Learned estimates of DFT results for materials that may not exist:

Calculations on Ru2Be2Ga [P4/mbm] with ML-r2SCAN meta-GGA yield a spectral position of the reflectivity minimum of 444 nm. Calculations on Am4CSe2S [P2/m] with ML-r2SCAN+rVV10 yield a spectral position of the reflectivity minimum of 544 nm.